- SrLaSbTe in R3m, V on Sb's site: ML-r2SCAN+rVV10 with HSE06 band edges (remark: further charges may be stable) (0/−) acceptor level above the valence band 0.55 eV
- Rb2CeO3 in C2/m, nitrogen substitutional on oxygen: ML-r2SCAN with HSE06 band edges (remark: further charges may be stable) (0/−) acceptor level above the valence band 2.19 eV
- NaB2PO5 in P2_1/c, nitrogen substitutional on oxygen: ML-r2SCAN with HSE06 band edges (remark: further charges may be stable) (0/−) acceptor level above the valence band 2.14 eV
- Sm2SiO5 in C2/c, scandium substitutional on samarium: ML-HSE06 (remark: further charges may be stable; 4f levels left out) (0/−) acceptor level above the valence band 5.96 eV
- Mg2Ge in Fm-3m, aluminum substitutional on germanium: ML-HSE06 (remark: further charges may be stable) (0/−) acceptor level above the valence band 0.08 eV
- ZnZrN2 in Pna2_1, native nitrogen interstitial: ML-r2SCAN with HSE06 band edges (remark: further charges may be stable) (0/−) acceptor level above the valence band 1.95 eV
- LuNbO4 in I4_1/a, manganese substitutional on niobium: ML-HSE06 (remark: further charges may be stable) (0/−) acceptor level above the valence band 1.90 eV
- ZnGaON in Pca2_1, lithium substitutional on zinc: ML-r2SCAN with HSE06 band edges (remark: further charges may be stable) (0/−) acceptor level above the valence band 0.98 eV
- Ba2VN3 in Cmce, germanium substitutional on vanadium: ML-r2SCAN with HSE06 band edges (remark: further charges may be stable) (0/−) acceptor level above the valence band 0.65 eV
- BeSe in F-43m, iridium substitutional on selenium: ML-r2SCAN with HSE06 band edges (remark: further charges may be stable) (0/−) acceptor level above the valence band 1.73 eV
- Rb2PaPu2Se6 in C2/m, nitrogen substitutional on selenium: ML-HSE06 (remark: further charges may be stable) (0/−) acceptor level above the valence band 0.69 eV
- C6H4CsNO3 in P2_1/c, hydrogen vacancy: ML-HSE06 (remark: further charges may be stable) (0/−) acceptor level above the valence band 2.89 eV
- KGa3Ag2Ge6O18 in Pmn2_1, platinum substitutional on oxygen: ML-r2SCAN with HSE06 band edges (remark: further charges may be stable) (0/−) acceptor level above the valence band 2.49 eV
- benitoite-type KMgP3O9, nickel substitutional on magnesium: ML-r2SCAN with HSE06 band edges (remark: further charges may be stable) (0/−) acceptor level above the valence band 5.68 eV
- Si2Se3S in Cm, B on Si's site: ML-r2SCAN+rVV10 with HSE06 band edges (remark: further charges may be stable) (0/−) acceptor level above the valence band 1.08 eV
- Y4Te3Se2S2 in C2/m, selenium vacancy: ML-HSE06 (remark: further charges may be stable) (0/−) acceptor level above the valence band 1.80 eV